These calculated values have been blurred a little, so none is exact.

According to approximate r2SCAN (VASP, relaxed, k points: 3, spin orbit: False), the energy of segregation from the bulk for Sn for Si in the film (site 22, with 8 Ti and 2 Si as neighbours) at a contact of amorphous Ti0.50Si0.50 on Si, wide sample 4 equals 0.42 eV.
Property: energy of segregation from the bulk; system: the B-doped a-Ti0.50Si0.50/Si contact (wide-cell sample 1, dopant on Si site 1 in plane 3, with 4 Si neighbors); approximate HSE06 (Ansatz, unrelaxed) value: about -1.28 eV.
Property: energy of segregation from the bulk; system: an amorphous Ti0.33(Si,Ge)0.67 contact on Si0.5Ge0.5 (sample 4) with the Ge atom at site 4 of layer 2 (coordinated to 1 Ti, 3 Ge and 1 Si) replaced by Ga; approximate HSE06 + spin-orbit coupling value: about -1.20 eV.
Approximate r2SCAN (VASP, relaxed) energy of segregation from the bulk for a-Ti0.33(Si,Ge)0.67/Si0.5Ge0.5 (contact sample 4, dopant: Se on Ge, plane 5, site 3, NN: 1 Ge, 3 Si): -0.27 eV.
Modelling the tin impurity occupying silicon site 1 in plane 5, surrounded by 4 Si, at an amorphous Mo0.33Si0.67 contact on silicon (sample 3) with approximate r2SCAN (VASP, relaxed, force limit: 0.01, spin orbit: False), one finds that the energy of segregation from the bulk is 0.14 eV.
The predicted energy of segregation from the bulk for the As_Si defect at film site 8 of Si/a-Ti0.50Si0.50 interface sample 1 (coordination environment: 7 Ti, 1 Si), using approximate HSE06 + spin-orbit coupling, is -1.4 eV.
Q: What is the approximate r2SCAN (VASP, relaxed) energy of segregation from the bulk for P for Si in the film (site 4, with 2 Ti, 1 Ge and 2 Si as neighbours) at a contact of amorphous Ti0.50(Si,Ge)0.50 on Si0.5Ge0.5, sample 11? A: about -1.38 eV.
For the gallium impurity occupying silicon site 1 in plane 2, surrounded by 4 Si, at an amorphous Ti0.50Si0.50 contact on silicon (sample 14), the energy of segregation from the bulk at the approximate r2SCAN (VASP, relaxed) level of theory is -0.78 eV.
When As for Si in plane 4 (site 4, with 4 Si as neighbours) at a contact of amorphous Ti0.50Si0.50 on Si, sample 14 is treated with approximate HSE06 (Ansatz, unrelaxed), the energy of segregation from the bulk is about -0.3 eV.
In the case of Ga_Si at the a-Ti0.50(Si,Ge)0.50/Si0.5Ge0.5 contact (sample 14, plane 4, site 1, neighbours: 2 Ge, 2 Si), the energy of segregation from the bulk from approximate r2SCAN (VASP, relaxed) is -0.19 eV.
At the approximate r2SCAN (VASP, relaxed) level, the energy of segregation from the bulk for the B_Ge defect at film site 8 of Ge/a-Ti0.50Ge0.50 interface sample 1 (coordination environment: 5 Ti, 2 Ge) is about -0.7 eV.
